Machine-learning estimates, not calculations

Task: estimate the estimated r²SCAN+rVV10 result for WP2 (010) (Cmc2_1) deposited on Ba4As2O (101) (I4/mmm) (remark: this method failed a lab check: work of separation).
Answer: work of separation per unit area 1.04 J/m^2

Q: What does estimated r²SCAN+rVV10 give for PtS (101) (P4_2/mmc) deposited on Ag2ZnSiO4 (010) (Pc)?
A: The work of separation per unit area is 1.25 J/m^2.

Task: estimate the estimated r²SCAN+rVV10 result for LaTe (100) (Fm-3m) deposited on W (100) (Im-3m).
Answer: work of separation per unit area 2.56 J/m^2

Task: estimate the estimated r²SCAN+rVV10 result for Ta3Al2C (100) (P4_132) deposited on TaMoN (001) (P4/nmm).
Answer: work of separation per unit area 2.92 J/m^2

Task: estimate the estimated r²SCAN+rVV10 result for RbF (100) (Fm-3m) deposited on InGaSb2 (001) (P-4m2) [zincblende (100)].
Answer: work of separation per unit area 0.41 J/m^2

Q: What does estimated r²SCAN+rVV10 give for Pm-3m NdZn(110) on Fm-3m Pt(111)?
A: The work of separation per unit area is 4.26 J/m^2.

Q: What does estimated r²SCAN+rVV10 give for MgO (100) (Fm-3m) deposited on ZnIn2Se4 (001) (I-4)?
A: The work of separation per unit area is 0.65 J/m^2.

Q: What does estimated r²SCAN+rVV10 give for Nb2GaC (0001) (P6_3/mmc) deposited on LaZn (111) (Pm-3m)?
A: The work of separation per unit area is 3.2 J/m^2.

Q: What does estimated r²SCAN+rVV10 give for PdCoO2 (01-12) (R-3m) deposited on TaB2 (10-11) (P6/mmm)?
A: The work of separation per unit area is 2.18 J/m^2.

Task: estimate the estimated r²SCAN+rVV10 result for P63/mmc V2AlC(0001) on R-3m RbLuO2(0001) (remark: this method failed a lab check: work of separation).
Answer: work of separation per unit area 0.57 J/m^2

Task: estimate the estimated r²SCAN+rVV10 result for I-4 Ni3P(101) on Cmc21 Si2N2O(010) (remark: this method failed a lab check: work of separation).
Answer: work of separation per unit area 2.02 J/m^2

Q: What does estimated r²SCAN+rVV10 give for Hf5Si3 (0001) (P6_3/mcm) deposited on In (101) (I4/mmm)?
A: The work of separation per unit area is 2.48 J/m^2.